Within ML-r²SCAN, amorphous SiO2/HfO2 with an oxide layer of 50% Mg and 50% Hg (remark: a learned potential made the glass; this method failed a lab check; the HfO2 is largely crystalline) is found to have a V_t shift of -0.632 V. Within ML-r²SCAN, amorphous SiO2/HfO2 with an oxide layer of 50% Gd and 50% V (remark: a learned potential made the glass; this method failed a lab check; the HfO2 is largely crystalline) is found to have a V_t shift of -0.259 V. amorphous SiO2/HfO2 with a mixed-oxide dipole layer (50% Dy, 50% Po) was studied in ML-r²SCAN (remark: a learned potential made the glass; this method failed a lab check; the HfO2 is largely crystalline), where its V_t shift equals -0.721 V. amorphous SiO2/HfO2 with an oxide layer of 75% Ce and 25% Eu was studied in ML-r²SCAN (remark: a learned potential made the glass; this method failed a lab check; the HfO2 is largely crystalline), where its V_t shift equals -0.465 V. the amorphous SiO2/HfO2 interface with 3.6×10¹⁴ beryllium atoms per cm² added as an oxide layer was studied in ML-r²SCAN (remark: a learned potential made the glass; this method failed a lab check; the HfO2 is largely crystalline), where its V_t shift equals 0.054 V. amorphous SiO2/HfO2 with a mixed-oxide dipole layer (75% Pb, 25% Pm) was studied in ML-r²SCAN (remark: a learned potential made the glass; this method failed a lab check; the HfO2 is largely crystalline), where its V_t shift equals -0.829 V. amorphous SiO2/HfO2 with a mixed-oxide dipole layer (75% Ca, 25% Rb) was studied in ML-r²SCAN (remark: a learned potential made the glass; this method failed a lab check; the HfO2 is largely crystalline), where its V_t shift equals -1.215 V. amorphous SiO2/HfO2 with a mixed-oxide dipole layer (75% Ca, 25% Sm) was studied in ML-r²SCAN (remark: a learned potential made the glass; this method failed a lab check; the HfO2 is largely crystalline), where its V_t shift equals -0.793 V. amorphous SiO2/HfO2 with an oxide layer of 75% Sn and 25% In was studied in ML-r²SCAN (remark: a learned potential made the glass; this method failed a lab check; the HfO2 is largely crystalline), where its V_t shift equals -0.043 V. Within ML-r²SCAN, amorphous SiO2/HfO2 with an oxide layer of 75% Ba and 25% Ti (remark: a learned potential made the glass; this method failed a lab check; the HfO2 is largely crystalline) is found to have a V_t shift of -1.120 V. amorphous SiO2/HfO2 with an oxide layer of 50% Gd and 50% Ta was studied in ML-r²SCAN (remark: a learned potential made the glass; this method failed a lab check; the HfO2 is largely crystalline), where its V_t shift equals -0.209 V. amorphous SiO2/HfO2 with a mixed-oxide dipole layer (50% Ba, 50% Th) was studied in ML-r²SCAN (remark: a learned potential made the glass; this method failed a lab check; the HfO2 is largely crystalline), where its V_t shift equals -0.938 V. Within ML-r²SCAN, amorphous SiO2/HfO2 with a mixed-oxide dipole layer (75% Yb, 25% Ac) (remark: a learned potential made the glass; this method failed a lab check; the HfO2 is largely crystalline) is found to have a V_t shift of -0.378 V. the a-SiO2/a-HfO2 heterostructure with a ternary oxide interlayer of 50 cation% Ho and 50 cation% Lu at a cation sheet density of 3.6×10¹⁴ cm⁻² was studied in ML-r²SCAN (remark: a learned potential made the glass; this method failed a lab check; the HfO2 is largely crystalline), where its V_t shift equals -0.287 V. amorphous SiO2/HfO2 with a mixed-oxide dipole layer (75% Ba, 25% Na) was studied in ML-r²SCAN (remark: a learned potential made the glass; this method failed a lab check; the HfO2 is largely crystalline), where its V_t shift equals -1.452 V. Within ML-r²SCAN, the a-SiO2/a-HfO2 heterostructure with a ternary oxide interlayer of 50 cation% Mg and 50 cation% Zr at a cation sheet density of 10.9×10¹⁴ cm⁻² (remark: a learned potential made the glass; this method failed a lab check; the HfO2 is largely crystalline) is found to have a V_t shift of -0.186 V. Within ML-r²SCAN, amorphous SiO2/HfO2 with an oxide layer of 50% Ta and 50% Lu (remark: a learned potential made the glass; this method failed a lab check; the HfO2 is largely crystalline) is found to have a V_t shift of -0.075 V. amorphous SiO2/HfO2 with a mixed-oxide dipole layer (50% Ga, 50% In) was studied in ML-r²SCAN (remark: a learned potential made the glass; this method failed a lab check; the HfO2 is largely crystalline), where its V_t shift equals -0.037 V. Within ML-r²SCAN, amorphous SiO2/HfO2 with a mixed-oxide dipole layer (75% Po, 25% Ag) (remark: a learned potential made the glass; this method failed a lab check; the HfO2 is largely crystalline) is found to have a V_t shift of -0.879 V. Within ML-r²SCAN, the a-SiO2/a-HfO2 heterostructure with a ternary oxide interlayer of 50 cation% Hf and 50 cation% Ho at a cation sheet density of 10.9×10¹⁴ cm⁻² (remark: a learned potential made the glass; this method failed a lab check; the HfO2 is largely crystalline) is found to have a V_t shift of -0.231 V. amorphous SiO2/HfO2 with a mixed-oxide dipole layer (50% B, 50% Mo) was studied in ML-r²SCAN (remark: a learned potential made the glass; this method failed a lab check; the HfO2 is largely crystalline), where its V_t shift equals -0.224 V. Within ML-r²SCAN, amorphous SiO2/HfO2 with a mixed-oxide dipole layer (50% B, 50% Ta) (remark: a learned potential made the glass; this method failed a lab check; the HfO2 is largely crystalline) is found to have a V_t shift of -0.218 V. amorphous SiO2/HfO2 with a mixed-oxide dipole layer (75% P, 25% Sr) was studied in ML-r²SCAN (remark: a learned potential made the glass; this method failed a lab check; the HfO2 is largely crystalline), where its V_t shift equals -0.615 V. amorphous SiO2/HfO2 with an oxide layer of 75% U and 25% La was studied in ML-r²SCAN (remark: a learned potential made the glass; this method failed a lab check; the HfO2 is largely crystalline), where its V_t shift equals -0.266 V. Within ML-r²SCAN, amorphous SiO2/HfO2 with a mixed-oxide dipole layer (75% Ta, 25% Sc) (remark: a learned potential made the glass; this method failed a lab check; the HfO2 is largely crystalline) is found to have a V_t shift of -0.119 V. amorphous SiO2/HfO2 with a mixed-oxide dipole layer (50% W, 50% Pm) was studied in ML-r²SCAN (remark: a learned potential made the glass; this method failed a lab check; the HfO2 is largely crystalline), where its V_t shift equals -0.325 V. Within ML-r²SCAN, amorphous SiO2/HfO2 with a mixed-oxide dipole layer (75% Sc, 25% Ti) (remark: a learned potential made the glass; this method failed a lab check; the HfO2 is largely crystalline) is found to have a V_t shift of -0.080 V. Within ML-r²SCAN, amorphous SiO2/HfO2 with a mixed-oxide dipole layer (75% Pr, 25% Be) (remark: a learned potential made the glass; this method failed a lab check; the HfO2 is largely crystalline) is found to have a V_t shift of -0.487 V. amorphous SiO2/HfO2 with a mixed-oxide dipole layer (75% Ge, 25% Sr) was studied in ML-r²SCAN (remark: a learned potential made the glass; this method failed a lab check; the HfO2 is largely crystalline), where its V_t shift equals -0.407 V. amorphous SiO2/HfO2 with a mixed-oxide dipole layer (50% Ra, 50% Y) was studied in ML-r²SCAN (remark: a learned potential made the glass; this method failed a lab check; the HfO2 is largely crystalline), where its V_t shift equals -0.802 V. Within ML-r²SCAN, amorphous SiO2/HfO2 with a mixed-oxide dipole layer (75% Mo, 25% Gd) (remark: a learned potential made the glass; this method failed a lab check; the HfO2 is largely crystalline) is found to have a V_t shift of -0.271 V. amorphous SiO2/HfO2 with a mixed-oxide dipole layer (75% Sm, 25% Pr) was studied in ML-r²SCAN (remark: a learned potential made the glass; this method failed a lab check; the HfO2 is largely crystalline), where its V_t shift equals -0.529 V.